Surrogate-model predictions

Compound	Space group	Case	Functional	Remark	Result
bixbyite In2O3	Ia-3	extra Cr atom between lattice sites adjacent to the Mo-on-In substitution	ML-HSE06	shallow levels aren't counted	position of the +5/+4 level above the VBM 0.99 eV
sapphire (Al2O3)	-	interstitial copper adjacent to interstitial vanadium	estimated HSE06	shallow levels aren't counted	(2+/+) charge transition level above the VBM 5.68 eV
beta-Si3N4	-	nearest-neighbour configuration of a single Fe interstitial and one Sb atom in place of a host Si atom	ML-predicted HSE06	shallow levels aren't counted	+2/+1 level relative to the VBM 2.09 eV
baddeleyite-type HfO<sub>2</sub>	-	hydrogen interstitial paired with the vanadium interstitial	ML-DFT-HSE06	shallow levels aren't counted	(2+/+) double donor level above the valence band 3.41 eV